Machine-learning estimates, not calculations

diamond cubic Si in Fd-3m, nearest-neighbour pair of a single Mn interstitial and substitutional Ge on the Si site | ML-estimated HSE06 | neutral-state association energy 0.02 eV